Surrogate-model predictions

P6/mmm HfB2(0001) on Fm-3m HfN(100)
functional: estimated r²SCAN+rVV10
work of separation: 3.7 J m-2

Fm-3m La(110) on Im-3m Na(110)
functional: estimated r²SCAN+rVV10
work of separation: 0.85 J m-2

Fm-3m SrF2(111) on Cmcm SnSe(010)
functional: estimated r²SCAN+rVV10
work of separation: 0.28 J m-2

MoB2(10-11) [R-3m] deposited on C(100) [Fd-3m]
functional: estimated r²SCAN+rVV10
remark: this method failed a lab check: work of separation
work of separation: 5.57 J m-2